All values below are estimates from a machine-learned model of what the named method would give, not calculations or measurements. Some random noise has been added.

For Pb(001)/Al-ended Ti2AlN(0001) (211 MAX structure) with 5.4 atoms/nm² of Cl between film and substrate (remark: not checked against measurements), ML-r2SCAN gives the work of separation (relaxed separated slabs minus the joined interface, per unit area, with the impurity on its preferred side) as 0.2 J/m².
The ML-r2SCAN+rVV10 result for the relaxed film-substrate work of separation of LaScO3(010) (orthorhombic perovskite structure) covered first with F at an areal density of 4.6 nm^-2 and then with Nb(110) (remark: this method failed a lab check: a work of adhesion's change between two substrates) is 2.4 J/m2.
What does ML-r2SCAN give for the work of separation after relaxation of a layer of Rh(001) on a substrate of bixbyite-type Sc2O3(110) with S at an areal density of 5.9 nm^-2 sandwiched between them (remark: not checked against measurements)? 0.2 J/m².
The relaxed separation work (lower of the values for leaving the impurity on the film or on the substrate) obtained with ML-r2SCAN for a layer of Au(001) on a substrate of TaN-ended Ta2N(10-11) (ε-Fe2N structure) with 7.1 C atoms per square nanometre sandwiched between them (remark: not checked against measurements) is about 1.3 J/m².
ML-r2SCAN predicts the work of separation (relaxed separated slabs minus the joined interface, per unit area, with the impurity on its preferred side) for Ti(0001) on orthorhombic perovskite-type LaScO3(010) with 8.2 N atoms per square nanometre where the two meet (remark: not checked against measurements) to be 2.3 J/m².
The short answer is that the ML-r2SCAN film-substrate work of separation (including relaxation, with the impurity remaining on the surface where it is more stable) for NiAl(110) deposited over H at 0.50 monolayer coverage on tungsten carbide-type MoC(10-10) (remark: not checked against measurements) is 0.69 J/m2.
For a system consisting of Mo(110) on CrB-type NbB(111) with C at a coverage of 1/2 ML trapped beneath the film (remark: not checked against measurements), the ML-r2SCAN relaxed work of separation (cost per unit area of detaching the film, with the impurity on the more favourable face) is about 4.4 J/m2.
Modelling an overlayer of Au(111) on rock salt-type NaF(001) with Cl at a dose of 1.2e15 cm^-2 at the buried interface (remark: this method failed a lab check: a work of adhesion's change between two substrates) with ML-r2SCAN+rVV10, one finds that the separation energy per unit area (after relaxation, impurity kept on the side that minimizes the energy) is 0.52 J/m2.
Evaluating the relaxed film-substrate work of separation for the interface between Ag(001) and TiN(110) (rock salt structure) containing Zr impurities at 6.6e14 cm⁻² (remark: this method has passed no lab check, and failed one on pairs that react) with ML-r2SCAN+rVV10 gives 2.7 J/m².
With the ML-r2SCAN+rVV10 functional, the film-substrate work of separation (including relaxation, with the impurity remaining on the surface where it is more stable) for Cu(111) deposited over 4.3 O atoms per square nanometre on HfGeO4(001) (scheelite structure) (remark: this method failed a lab check: a work of adhesion's change between two substrates) works out to about 1.3 J/m2.
Q: What is the ML-r2SCAN+rVV10 work of separation (relaxed separated slabs minus the joined interface, per unit area, with the impurity on its preferred side) for CoAl(110) on tungsten carbide-type TaN(10-10) with 2.6 atoms/nm² of O trapped beneath the film (remark: this method has passed no lab check, and failed one on pairs that react)? A: about 1.7 J/m2.
